compound, space group, theory, remark, result
In0.375Ga0.625P/In0.25Al0.125Ga0.625P heterojunction on Al0.9375Ga0.0625As(001), -, ML-HSE06 + SOC, this method failed a lab check, conduction band discontinuity ΔEc (positive if higher in In0.25Al0.125Ga0.625P) 0.01 eV
intermetallic La2Cu5Ga, No. 63, ML-r²SCAN, -, G-modulus 20.7 GPa
Ca3SnO(110)/CuGaS2(101) junction, -, ML-r2SCAN+rVV10 with HSE06 band edges, -, valence band discontinuity ΔEv (positive if higher in Ca3SnO) 1.79 eV
In0.3125Ga0.6875As/MgS0.75Se0.125Te0.125 on AlAs(110), -, ML-HSE06 + SOC, this method failed a lab check, valence band discontinuity ΔEv (positive if higher in In0.3125Ga0.6875As) 1.70 eV